# Surrogate-model predictions (not simulated directly)

Formula; Method; Remark; Result
CdMgS (31.25% Cd)/AlGaAs (31.25% Al) heterojunction, strained to AlP (001); ML-HSE06 + spin-orbit coupling; this method failed a lab check; conduction band discontinuity ΔE_c (positive if higher in Al0.3125Ga0.6875As) 0.30 eV
GaAsSb (62.5% Sb)/In0.125Al0.1875Ga0.6875As heterojunction, strained to InP (001); ML-HSE06 + spin-orbit coupling; this method failed a lab check; conduction band discontinuity ΔE_c (positive if higher in In0.125Al0.1875Ga0.6875As) -0.22 eV